1. C15H13N3O4 [Pnma]: ML-r2SCAN+rVV10 average electron effective mass 7 m_e
2. Rb2Mn3NiAgO8 [P4/mmm]: ML-r2SCAN+U average electron effective mass 1.4 m_e
3. Ra2BiInTe5 [Cmc2_1]: ML-r2SCAN+rVV10, without spin-orbit coupling average electron effective mass 0.21 m_e
4. BaSr7Mg8Cd8As8P8 [P4/m]: ML-r2SCAN+rVV10 average electron effective mass 0.3 m_e
5. Rb2MgCeSe4 [P2/m]: ML-r2SCAN+rVV10 average electron effective mass 35 m_e
6. KNaZn2F6 [C2/c]: ML-r2SCAN average electron effective mass 0.6 m_e
7. Be8ZnHgSe7S3 [P1]: ML-r2SCAN average electron effective mass 0.5 m_e
8. C32H24Br4Ge8O10Zn [P-1]: ML-r2SCAN+rVV10 average electron effective mass 4 m_e